Approximate values: calculated results with some random noise added.

Next is 1L-GeSe/1L-ZrNI, where approximate r²SCAN+rVV10 with HSE06 band edges puts the conduction band step from ZrNI to GeSe at about 1.13 eV.
Using approximate r²SCAN, we find that the (-/2-) level relative to the valence band maximum for an oxygen interstitial neighboring a niobium-on-zirconium substitution in monoclinic zirconium dioxide (P2$_1$/c) is about 4.21 eV.
With the approximate HSE functional, the binding energy of the complex for neutral defects (positive if bound) for a sulfur-on-nitrogen substitution neighboring a germanium-on-aluminum substitution in AlN (aluminum nitride) works out to 2.52 eV.
The short answer is that the approximate r²SCAN minimum segregation energy for Ag solute in Ru at 550 K is -0.87 eV.
